Learned estimates of DFT results for known or invented materials:

compound; method; remark; valence band offset ΔE_v (positive if lower in the second layer) [eV]
Al0.625Ga0.375As/In0.5Al0.5P on InP(110); ML-HSE06 with spin–orbit coupling; this method failed a lab check; 0.39
indium phosphide/InAs0.4375Sb0.5625 heterostructure, coherently strained to (001)-oriented InP; ML-HSE06 with spin–orbit coupling; this method failed a lab check; -1.22
GaAs0.25Sb0.75/InAs0.125P0.875 heterostructure, coherently strained to (001)-oriented In0.875Al0.125As; ML-HSE06 with spin–orbit coupling; this method failed a lab check; 0.76
GaAs0.9375P0.0625/In0.5625Al0.4375P on Al0.4375Ga0.5625As(001); ML-HSE06 with spin–orbit coupling; this method failed a lab check; 0.68
InAs0.5625P0.4375/In0.4375Ga0.5625As heterostructure, coherently strained to (001)-oriented GaAs; ML-HSE06 with spin–orbit coupling; this method failed a lab check; -0.06
In0.25Ga0.75As/In0.25Al0.75As heterostructure, coherently strained to (001)-oriented InP; ML-HSE06 with spin–orbit coupling; this method failed a lab check; 0.42
Zn0.0625Cd0.9375Se/MgSe on In0.625Al0.375As(001); ML-HSE06 with spin–orbit coupling; this method failed a lab check; 0.89
In0.6875Al0.3125As0.75Sb0.25/ZnSe0.1875Te0.8125 heterostructure, coherently strained to (110)-oriented ZnTe; ML-HSE06 with spin–orbit coupling; this method failed a lab check; 0.32
gallium antimonide/InAs0.9375P0.0625 heterostructure, coherently strained to (110)-oriented GaSb; ML-HSE06 with spin–orbit coupling; this method failed a lab check; 0.62
germanium/AlAs0.875P0.125 heterostructure, coherently strained to (001)-oriented AlAs; ML-HSE06 with spin–orbit coupling; this method failed a lab check; 1.27
In0.125Al0.125Ga0.75P/InAs0.4375P0.5625 heterostructure, coherently strained to (001)-oriented GaAs; ML-HSE06 with spin–orbit coupling; this method failed a lab check; -0.42
In0.625Ga0.375As/Cd0.5Mg0.5S0.3125Se0.3125Te0.375 heterostructure, coherently strained to (110)-oriented GaSb; ML-HSE06 with spin–orbit coupling; this method failed a lab check; 0.89